| compound | space group | case | method | remark | result |
|---|---|---|---|---|---|
| SiMo3Se4S4 | P3m1 | - | ML-r2SCAN+rVV10 | - | elastic constant (C11) 195 GPa |
| Ca2MgAg5 | I4/mmm | - | ML-r²SCAN | - | reflectance (633 nm) 76 % |
| amorphous Ba38Co31Ta31 oxide | - | - | ML-r2SCAN with HSE06's shift | a learned potential made the glass; this method failed a lab check | refractive index at 633 nm 1.93 |
| YIr2Ga2 | P4/nmm | - | ML-r²SCAN | - | elastic constant (C66) 49 GPa |
| CaCdMg$_6$O$_8$ | #123 | - | ML-r²SCAN | - | widest phonon gap 5 cm-1 |
| Zn$_5$Rh$_3$ | #65 | - | ML-r²SCAN | - | resistivity times mean free path along worst axis 21 ×10⁻¹⁶ Ω m² |
| Ga8PMg2 | Immm | - | ML-r²SCAN | - | unscreened plasma energy of free electrons 6.7 eV |
| C$_{19}$H$_{15}$N$_3$OS | #4 | - | ML-r2SCAN+rVV10 shifted to the HSE06 gap | - | birefringence at long wavelengths 0.3 |
| InMg$_2$AgSe$_4$ | #121 | calculated at 300 K | ML-r2SCAN+rVV10 | - | frequency below which heat is carried (50%) 28 cm-1 |
| TiMg2Si | I4/mmm | - | ML-r²SCAN | - | interband ε2 (1.25 eV) 27 |
| Ba7At2Pd7PbSe7 | P212121 | - | ML-r2SCAN+rVV10 | - | Young's modulus 56 GPa |
| GaAl3Hf2 | P4/mmm | - | ML-r²SCAN | - | bulk over shear modulus 1.5 |
| SnBiSe$_2$ | #63 | - | ML-r2SCAN+rVV10 | - | wavelength (dip in reflectance) 566 nm |
| MnZrGeTeSe | #156 | - | ML-r²SCAN | - | reflectance (dip in reflectance) 36 % |
| K2Y2CuGeCl12 | P-31c | - | ML-r2SCAN+rVV10 | - | hole mass (in the ab plane) 36 m_e |
| GaInSr$_2$O$_5$ | #74 | calculated at 300 K | ML-r²SCAN | - | median speed (heat carriers) 2.8 km/s |
| MoW2O9 | C2 | - | ML-r²SCAN | - | predicted least direct gap 2.4 eV |
| OsCr$_3$C$_2$ | #187 | - | ML-r²SCAN | - | width of hyperbolic range 0.00 eV |
| Pt$_5$BaGe$_3$ | #63 | - | ML-r²SCAN | - | wavelength (dip in reflectance) 557 nm |
| CoAl (110)–Ti$_2$N (110) (anti-rutile type) interface | - | - | ML-r2SCAN+rVV10 | - | spacing 1.8 Å |
| MgIrPt2 | P4/mmm | - | ML-r²SCAN | - | elastic constant (C12) 158 GPa |
| melt-quenched amorphous Al$_{0.8}$La$_{0.2}$O$_{0.83}$N$_{0.45}$ | - | - | ML-r2SCAN with HSE06's shift | a learned potential made the glass; this method failed a lab check | refractive index at 633 nm 1.94 |
| Ag$_{12}$In$_6$Zn$_2$Hf$_3$Ba$_3$ | #51 | - | ML-r²SCAN | - | lowest plasma frequency 1.7 eV |
| Y$_3$La$_4$BaSe$_8$ | #166 | - | ML-r2SCAN+rVV10 | - | least unscreened plasma energy over polarisations 4.3 eV |
| ScMg$_2$CuTe$_4$ | #121 | F-on-Te substitution (F$_{Te}$), in the growth regime where the defect forms most readily | ML-r2SCAN with HSE06 band edges | further charges may be stable | formation energy with Fermi level at valence band top (charge +1) 1.0 eV |
| CuGa$_4$ZnLu$_3$O$_{12}$(112) | #63 | from the bulk band edges | ML-HSE06 | - | electron affinity 2.9 eV |
| In$_6$PtBa$_2$ | #164 | - | ML-r²SCAN | - | resistivity times mean free path 20 ×10⁻¹⁶ Ω m² |
| orthorhombic CaCl$_2$ (100) on hexagonal MgTe (10$\bar{1}$0) | - | - | ML-r2SCAN+rVV10 | - | shortest distance across 2.4 Å |
| In$_2$ScPd$_8$ | #12 | - | ML-r²SCAN | - | cohesive energy with spin-orbit coupling 4.4 eV/atom |
| PtLaGe$_2$Si | #107 | - | ML-r²SCAN | probably metallic, and in good metals electrons carry most of the heat | minimum lattice thermal conductivity 0.74 W/(m K) |
| TiMn8O8F12 | I4/mmm | - | ML-HSE06 | - | reflectance below the gap 0.09 |
| Ga (010)–Mo$_2$C (110) (ζ-Fe2N type) interface | - | - | ML-r2SCAN+rVV10 | this method failed a lab check | contact angle 0 degrees |